Approximate values from a learned model for possibly hypothetical materials (not simulated directly)

ML-r2SCAN meta-GGA gives NiRu4Ir4 (001) (I4/mmm) a work function of 4.88 eV.
an ML model of a learned potential gives glassy Ta0.75Si0.21Ti0.04O2.375 a density of 5.51 g/cm³.
ML-HSE06 hybrid DFT predicts that CaMg3GaGe4N9 (P1) has a predicted band gap of 3.65 eV.
ML-r2SCAN meta-GGA predicts that TaAs2S6 (Fdd2) has an electronic permittivity of 6.84.
ML-r2SCAN meta-GGA gives an Au3Ag/a-Al2O3 gate stack (remark: a learned potential made the glass; this method failed a lab check) an effective work function of 4.66 eV.
ML-HSE06 on a learned potential's paths gives Cu_i migration in K2CaCuBr5 (P21/m) (ion charge: 1, path: the easiest) a migration barrier of 0.20 eV.
ML-r2SCAN meta-GGA gives Cs3BiP2O8 (01-11) (P-3m1) a surface energy of 0.28 J/m2.
ML-HSE06 hybrid DFT predicts that a Pt monovacancy in Ca16PtS15 (Im-3m) (remark: further charges may be stable) has a transition level above valence band (+1/0) of 1.78 eV.